Every entry in this file is a machine-learned estimate of what the listed functional would return, not a calculated or measured result. Some random noise has been added.

For the RuAl(110)/YOF(0001) (rhombohedral oxyfluoride structure) boundary decorated with S at an areal density of 9.1 nm^-2 (remark: this method failed a lab check: a work of adhesion's change between two substrates), we find the ML-r2SCAN+rVV10 separation energy per unit area (after relaxation, impurity kept on the side that minimizes the energy) to be 0.3 J/m².
Estimated relaxed separation work (lower of the values for leaving the impurity on the film or on the substrate) for the CuZn(110)/Ni2Si(210) (Co2Si structure) boundary decorated with an amount of O equivalent to 0.60 ML (remark: not checked against measurements) (ML-r2SCAN): 1.46 J/m².
For Cu(001) on ScB2(10-11) (aluminium diboride structure) with 6.0e14 S atoms per square centimetre trapped beneath the film (remark: not checked against measurements), we find the ML-r2SCAN relaxed work of adhesion to be about 0.94 J/m².
Applied to a layer of NiAl(110) on a substrate of baddeleyite-type HfO2(111) with H at 8.9 atoms per nm² sandwiched between them (remark: this method failed a lab check: a work of adhesion's change between two substrates), ML-r2SCAN+rVV10 gives the interfacial work of separation as 1.09 J/m2.
Question: For Ru(0001) on MoO2(010) (tugarinovite structure) with Cl at 2/3 monolayer coverage trapped beneath the film (remark: not checked against measurements), what is the relaxed work of separation (impurity left on the energetically preferred surface) in ML-r2SCAN? Answer: 0.5 J/m2.
Checked the ML-r2SCAN+rVV10 relaxed interfacial work of separation for Co-ended FeSi-type CoSi(111) covered first with a sheet density of 4.5e14 H atoms per cm² and then with Fe(110) (remark: this method has passed no lab check, and failed one on pairs that react) and got 3.40 J/m2.
Question: For Ca(111) deposited over 1.57 ML of B on C-ended tungsten carbide-type WC(0001) (remark: not checked against measurements), what is the interfacial work of separation in ML-r2SCAN? Answer: 1.8 J/m2.
As for Ta(110) on Ni2Si(100) (Co2Si structure) with 3.9e14 atoms/cm² of Mn trapped beneath the film (remark: not checked against measurements), the impurity-modified work of separation with ML-r2SCAN comes out at 4.24 J/m2.
